melt-quenched amorphous Ba18.6Ge12Ga10.7O58.7 by ML-r²SCAN with HSE06's shift (remark: a learned potential made the glass; this method failed a lab check) => estimated Tauc gap 4.37 eV
melt-quenched amorphous Al16.6Hf13.4Ti6.1O63.9 by ML-r²SCAN with HSE06's shift (remark: a learned potential made the glass; this method failed a lab check) => estimated Tauc gap 4.32 eV